Rough figures, taken from calculations and perturbed at random

approximate DFT-HSE06 run on monoclinic HfO2 (space group P21/c), In on Hf's site next to Mg on Hf's site finished: pairing energy for (In(Hf)-Mg(Hf))³⁻ formed from In(Hf)⁻ + Mg(Hf)²⁻ (positive means attraction) = -0.17 eV
approximate DFT-HSE06 run on zinc-blende GaAs (space group F-43m), Be on Ga's site next to Si on As's site finished: pairing energy for (Be(Ga)-Si(As))⁻ formed from Be(Ga)⁻ + Si(As)⁻ + h⁺ (positive means attraction) = -0.23 eV
approximate DFT-HSE06 run on h-boron nitride (space group No. 194), boron–nitrogen divacancy (remark: the host may rearrange around v_B–v_N(+2); v_B can rearrange into a lower defect) finished: pairing energy for (V(B)-V(N))²⁺ formed from V(B)⁰ + V(N)⁺ + h⁺ (positive means attraction) = 3.55 eV
approximate DFT-HSE06 run on 4H-carborundum, O dopant on a C site neighboring a S dopant on a C site finished: pairing energy for (O(C)-S(C))⁺ formed from O(C)⁰ + S(C)⁺ (positive means attraction) = 0.99 eV
approximate DFT-HSE06 run on α-aluminum(III) oxide, Ca dopant on an Al site neighboring a Ca dopant on an Al site finished: pairing energy for neutral pair from neutral constituents (positive means attraction) = 0.33 eV
approximate DFT-HSE06 run on diamond cubic Si (space group Fd-3m), Ga on Si's site next to Sn on Si's site finished: pairing energy for neutral pair from neutral constituents (positive means attraction) = 0.52 eV
approximate DFT-HSE06 run on zinc-blende ZnSe (space group F-43m), In on Zn's site next to interstitial H finished: pairing energy for Fermi energy at the conduction band edge (positive means attraction) = 0.69 eV
approximate DFT-HSE06 run on monoclinic hafnium zirconate (space group No. 7), Y dopant on a Hf site neighboring a vacancy on the O sublattice, alloy in an ordered configuration finished: pairing energy for (Y(Hf)-V(O))³⁻ formed from Y(Hf)⁻ + V(O)²⁻ (positive means attraction) = -0.46 eV
approximate DFT-HSE06 run on monoclinic indium gallium zinc oxide (space group No. 10), antisite Ga on the Zn sublattice neighboring a W dopant on an In site, alloy in an ordered configuration finished: pairing energy for (Ga(Zn)-W(In))²⁺ formed from Ga(Zn)⁺ + W(In)⁺ (positive means attraction) = -0.21 eV
approximate DFT-HSE06 run on antiferrodistortive strontium titanium trioxide, Nb dopant on a Ti site neighboring a vacancy on the Ti sublattice (remark: sensitive to the host's soft mode; the perfect host can distort, which the reference lacks; the host may rearrange around Nb_Ti–v_Ti(0); Nb_Ti–v_Ti can rearrange into a lower defect; the host may rearrange around v_Ti(0); v_Ti can rearrange into a lower defect) finished: pairing energy for neutral pair from neutral constituents (positive means attraction) = 1.9 eV
approximate DFT-HSE06 run on hexagonal La2O3 (space group P-3m1), Sr on La's site next to a vacancy of O finished: pairing energy for neutral pair from neutral constituents (positive means attraction) = 4.07 eV
approximate DFT-HSE06 run on monoclinic gallium sesquioxide, Cl dopant on an O site neighboring a Li dopant on a Ga site finished: pairing energy for (Cl(O)-Li(Ga))⁻ formed from Cl(O)⁺ + Li(Ga)²⁻ (positive means attraction) = 1.34 eV
approximate DFT-HSE06 run on gallium mononitride, C dopant on a N site neighboring a C dopant on a N site finished: pairing energy for (C(N)-C(N))²⁻ formed from C(N)⁻ + C(N)⁻ (positive means attraction) = -0.44 eV
approximate DFT-HSE06 run on α-quartz germanium(IV) oxide, F dopant on an O site neighboring a Hf dopant on a Ge site finished: pairing energy for neutral pair from neutral constituents (positive means attraction) = 0.53 eV
approximate DFT-HSE06 run on zinc-blende SiGe, B dopant on a Ge site neighboring a vacancy on the Si sublattice, alloy in an ordered configuration finished: pairing energy for (B(Ge)-V(Si))⁺ formed from B(Ge)⁻ + V(Si)⁺ + h⁺ (positive means attraction) = 0.33 eV
approximate DFT-HSE06 run on gallium monophosphide, O dopant on a P site neighboring a Te dopant on a P site finished: pairing energy for (O(P)-Te(P))²⁺ formed from O(P)⁺ + Te(P)⁺ (positive means attraction) = 0.02 eV